These calculated values have been blurred a little, so none is exact

{"compound": "monoclinic zirconium oxide", "space_group": "No. 14", "system": "La on the Zr site adjacent to Nb on the Zr site (LaZr–NbZr)", "method": "approximate HSE06 hybrid DFT", "trap level E_t − E_v (0/1-) [eV]": 3.69}